GaAs0.3125P0.6875/ZnS0.6875Te0.3125 on In0.4375Ga0.5625P(001) by ML-HSE06 with spin–orbit coupling (remark: this method failed a lab check) → valence-band offset (GaAs$_{0.3125}$P$_{0.6875}$ minus ZnS$_{0.6875}$Te$_{0.3125}$) 0.31 eV